compound & functional & interfacial energy [J/m²] \\
\hline
BAs(001)/ScPd2Ga interface & ML-r2SCAN & 0.5 \\
IrSn2 on CdZnTe2(110) & ML-r2SCAN & 0.8 \\
Cd2SeTe(110)/Re interface & ML-r2SCAN & 1.6 \\
6H-SiC(0001)/PdSn interface & ML-r2SCAN & 1.7 \\
4H-SiC(0001)/Ti3Ir interface & ML-r2SCAN & 0.8 \\
ZrSi2 on GaN(0001) & ML-r2SCAN & 0.6 \\
SiGe(110)/YAu interface & ML-r2SCAN & 0.1 \\
Si(111)/ScSb interface, with S segregated at the interface & ML-r2SCAN & 0.3 \\
AlSb(001)/YB2 interface & ML-r2SCAN & 0.7 \\
3C-SiC(100)/Nb3Ga interface & ML-r2SCAN & 1.7 \\
CdS(0001)/Ir2Si interface & ML-r2SCAN & 1.2 \\
β-Ga2O3(010)/Ni3Sn4 interface & ML-r2SCAN & 1.5 \\
ZnO(10-10)/YCu2 interface & ML-r2SCAN & -2.9 \\
GaN(10-10)/Ni2Si interface & ML-r2SCAN & 1.8 \\
diamond(110)/Eu interface & ML-r2SCAN & 3.4 \\
GaAs(100)/PtCoO2 interface & ML-r2SCAN & -1.7 \\
AlN(0001)/TaC interface & ML-r2SCAN & 1.8 \\
Si(100)/NbPd3 interface & ML-r2SCAN & -0.1 \\
InGaP2(001)/TiRe interface & ML-r2SCAN & 0.0 \\
3C-SiC(100)/TaB interface & ML-r2SCAN & 2.6 \\
IrGe on SiGe(110) & ML-r2SCAN & 0.4 \\
Si(100)/V3B2 interface, with Ga segregated at the interface & ML-r2SCAN & 1.4 \\
AlGaN2(10-10)/V3Pd interface & ML-r2SCAN & 1.3 \\
NiGa on CdS(10-10) & ML-r2SCAN & 0.9 \\
α-Ga2O3(0001)/W2B interface & ML-r2SCAN & 1.5 \\
CdSe(10-10)/VPt3 interface & ML-r2SCAN & 1.1 \\
CdZnTe2(110)/ZrVSi interface & ML-r2SCAN & 0.6 \\
AlGaAs2(001)/Re2P interface & ML-r2SCAN & 1.5 \\
AlGaN2(000-1)/Tl interface & ML-r2SCAN & 2.1 \\
O-terminated diamond(111)/Rh2Si interface & ML-r2SCAN & -3.2 \\
BAs(001)/Co2Si interface & ML-r2SCAN & 1.6 \\
GaN(000-1)/Hf5Si3 interface & ML-r2SCAN & 0.3 \\